Surrogate-model predictions

Calculations on Zn occupying one Zr site next to interstitial Cu in Hf0.5Zr0.5O2 in hafnia's polar orthorhombic form, with Hf and Zr in alternate (001) planes with ML-estimated HSE06 yield a charge-neutral pair binding energy of 6.68 eV. With ML-predicted r2SCAN, we obtain for Mo atom at an interstitial site in charge state +2 in SnO2 (rutile) a migration barrier of 1.32 eV. Calculations on a single S atom replacing O immediately neighbouring one Ti atom in place of a host Zr atom in monoclinic ZrO2 with surrogate HSE06 (remark: shallow levels aren't counted) yield a ε(+4/+2) measured down from the conduction band edge of 3.58 eV. With ML-predicted HSE06, we obtain for Te on the C sublattice adjacent to the Mn interstitial in 4H-SiC a binding energy (positive if they attract) (between neutral defects) of 0.59 eV. With estimated HSE06, we obtain for the nearest-neighbour pair of an extra Li atom between lattice sites and Ba on the Hf sublattice in ferroelectric orthorhombic HfO2 (remark: shallow levels aren't counted) a transition level above valence band (+1/-1) of 1.36 eV. With ML-HSE06, we obtain for substitutional Li on the Al site in the first coordination shell of W on the Al sublattice in α-Al2O3 (remark: shallow levels aren't counted) a ε(+3/+2) above the valence band maximum of 0.12 eV. Calculations on one Be atom in place of a host Ga atom as a nearest neighbour of Zr substituting for Ga in zinc-blende GaP [F-43m] with surrogate HSE06 (remark: shallow levels aren't counted) yield a transition level above valence band (0/-1) of 2.12 eV. With ML-DFT-HSE06, we obtain for Cd on Ga's site next to interstitial vanadium (V, which isn't a vacancy) in wurtzite GaN [P63mc] (remark: shallow levels aren't counted) a transition level above valence band (+1/0) of 2.59 eV. Calculations on the Be interstitial and Re occupying one Si site side by side in α-quartz SiO2 with surrogate HSE06 (remark: shallow levels aren't counted) yield a position of the +1/0 level above the VBM of 6.04 eV. Calculations on Ba on C's site next to Sn on C's site in C [Fd-3m] with ML-HSE06 (remark: shallow levels aren't counted) yield a location of ε(+1/0) above the valence band edge of 1.19 eV. With estimated HSE06, we obtain for N at an O site next to a Fe atom at an interstitial site in rutile TiO2 an association energy for N_O(-1) + Fe_i(+2) → N_O–Fe_i(+1) of 0.51 eV. With ML-predicted HSE06, we obtain for a Ni atom occupying a Ge site paired with a Fe interstitial in SiGe, ordered as zinc blende (the real alloy is random) a neutral-state association energy of 0.99 eV. With ML-estimated HSE06, we obtain for Si in place of one B atom next to a F_i interstitial in hexagonal BN a binding energy (positive if they attract) (between neutral defects) of 4.57 eV. With ML-estimated HSE06, we obtain for Be at an interstitial site in the first coordination shell of one Sn atom in place of a host Al atom in wurtzite AlN a binding energy for all-neutral constituents of 1.14 eV. Calculations on the V_Mg defect with a vacancy on the O sublattice as its nearest neighbour in rock-salt MgO with ML-estimated HSE06 (remark: shallow levels aren't counted) yield a distance of the 0/-1 level below the conduction band of 2.75 eV. Calculations on As on Cd's site next to N on Te's site in zinc-blende CdTe [F-43m] with ML-predicted HSE06 (remark: shallow levels aren't counted) yield a position of the 0/-2 level above the VBM of 1.49 eV. With ML-HSE06, we obtain for a nearest-neighbor pair of Zn on the Ga site and substitutional La on the Ga sublattice in In0.5Ga0.5As, with In and Ga in alternate (001) planes (the real alloy is mostly random) a E_B (neutral) of 0.11 eV. With ML-estimated HSE06, we obtain for a complex of iodine replacing an oxygen atom and sulfur replacing an oxygen atom in bixbyite In2O3 a complex binding energy, I_O(+1) + S_O(+6) → I_O–S_O(+7) of -1.35 eV. With ML-HSE06, we obtain for the In_Ga-Be_i pair in β-Ga2O3 a binding energy for all-neutral constituents of 0.19 eV. With ML-HSE06, we obtain for the Ga_O-P_Sc complex in cubic Sc2O3 [Ia-3] (remark: shallow levels aren't counted) a transition level below conduction band (-3/-4) of 0.22 eV. With ML-predicted HSE06, we obtain for Ga at an Y site next to S replacing an O atom in bixbyite Y2O3 (remark: shallow levels aren't counted) a 0/-2 charge-state transition energy above the VBM of 5.11 eV. Calculations on the Pt_Si substitutional defect adjacent to one Cu atom in an interstitial position in silicon with ML-HSE06 yield a pair binding energy (Pt_Si(-1) + Cu_i(+1) → Pt_Si–Cu_i(0)) of 0.85 eV. Calculations on interstitial F next to interstitial F in zinc-blende GaSb with estimated HSE06 yield a binding energy (positive if they attract) (Fermi level at the valence band's top) of 0.49 eV. With ML-predicted HSE06, we obtain for Mo on La's site next to interstitial Na in hexagonal La2O3 [P-3m1] a reaction energy gain for Mo_La(+3) + Na_i(+1) → Mo_La–Na_i(+4) of 0.09 eV. With ML-HSE06, we obtain for interstitial Pd atoms in the 0 charge state in ZnTe (zinc-blende) a migration barrier of 0.42 eV. Calculations on the Be_Ga substitutional defect with the Hf-on-Ga substitution as its nearest neighbour in InGaZnO4 [P2/m] (an ordered alloy) with ML-estimated HSE06 yield an association energy for Be_Ga(0) + Hf_Ga(+1) → Be_Ga–Hf_Ga(+1) of 0.2 eV. Calculations on the Re_Hf-Ti_Si pair in HfSiO4 [I41/amd] with ML-estimated HSE06 (remark: shallow levels aren't counted) yield a transition level above valence band (+3/+2) of 1.73 eV. With ML-HSE06, we obtain for one F atom in an interstitial position in the first coordination shell of interstitial F in 2H-WSe2 an equilibrium binding energy at mid-gap of -0.2 eV. With estimated HSE06, we obtain for Si substituting for O beside Na at a Sr site in tetragonal SrTiO3 (remark: shallow levels aren't counted) a ε(+5/+3) referenced to the valence band edge of 1.78 eV. Calculations on Nb substituting Ge and migrating via a Ge vacancy in charge state +2 in Ge [Fd-3m] (diamond-cubic) with ML-estimated HSE06 yield a migration enthalpy of 1.73 eV. Calculations on chlorine substituting for oxygen paired with a chlorine interstitial in cuprite Cu2O with ML-HSE06 (remark: shallow levels aren't counted) yield a thermodynamic +1/0 level above the valence band of 0.23 eV. Calculations on a Nb_Zn substitution paired with a Si_Zn substitution in zincite (ZnO) with surrogate HSE06 (remark: shallow levels aren't counted) yield a transition level above valence band (+4/+3) of 1.3 eV.